Machine-learning estimates, not calculations

crystal, space group, system, functional, remark, result
ceria (CeO2), -, nickel at an interstitial site adjacent to manganese substituting for cerium, estimated HSE, shallow levels aren't counted, (3−/2−) level relative to the valence band maximum 3.16 eV
beta-Ga2O3, C2/m, In on Ga's site next to P on O's site, estimated HSE, -, "pair binding energy ((In(Ga)–P(O))⁵⁺ formed from In(Ga)⁰ + P(O)⁵⁺, positive means attraction) -0.28 eV"